Estimates, from a fitted model

# ML-estimated volume per atom V₀ [Å³ per atom]; ML-estimated highest optical mode frequency [cm-1]; ML-estimated modulus of compression [GPa]; ML-estimated Debye characteristic temperature [kelvin]
BrH$_{3}$ORu$_{2}$S, 13.69 2368 38 242
Fe3H14N2S3O16, 9.28 3268 37 397
Pb$_{2}$Ti$_{2}$AuBr$_{3}$O$_{2}$, 22.2 604 40 145
Ca$_{2}$SrSbO$_{6}$, 13.66 705 120 481
Zn$_{3}$BaP$_{3}$S$_{12}$, 23.2 598 32 266
BiCdSe$_{2}$Cl, 26.0 219 39 174
V$_{2}$Cu$_{5}$O$_{12}$, 12.06 912 67 386
MgP2, 22.4 480 51 412
Yb$_{0.85}$Y$_{0.15}$MgAu, 23.2 234 62 190
CrSO$_{4}$, 11.70 1191 61 527
rhombohedral ZnMnF$_{6}$ (R$\bar{3}$), 11.90 611 32 382
Ta$_{2}$ZnSr$_{3}$O$_{9}$, 12.89 843 150 364
Rb$_{2}$SbSO$_{4}$F$_{3}$, 17.68 1122 20 196
Ce2(Ag2Ge)3, 20.1 215 80 222
La5Ir3 (I4/mcm), 26.6 166 68 154
Yb$_{7}$B$_{12}$Ir$_{12}$, 14.12 737 210 280